Properties predicted by machine learning for possibly hypothetical materials.

Rb2WBr4Cl2 [Cm] was studied in ML-r²SCAN+U+rVV10, where its electron DOS mass m$_{de}$ equals 3.4 m_e.
Sc$_2$BiSe [Cmcm, No. 63] was studied in ML-r2SCAN, where its luminous transmittance of a 10 nm thick film equals 35.3 %.